According to ML-r2SCAN+U and HSE06, AlCrSbO6 in P42nm has a static relative permittivity of 18.
According to ML-r²SCAN, B2 Na1 Nb1 O6 in P1 has a static relative permittivity of 10.